A fitted model's guesses for materials that may not exist

| compound | theory | VBO (Bi2Se3 − BeSe) [eV] |
|---|---|---|
| R-3m Bi2Se3(0001) on F-43m BeSe(110) | ML-r2SCAN+rVV10 with HSE06 band edges | 0.53 |